Values estimated by a neural network (not first-principles results).

With ML-r2SCAN, we obtain for Y6CrO12 in #148 an estimated band gap Eg of 0.85 eV. With ML-r2SCAN, we obtain for Rh6Al2Nb in #225 an estimated band gap Eg of 0.00 eV.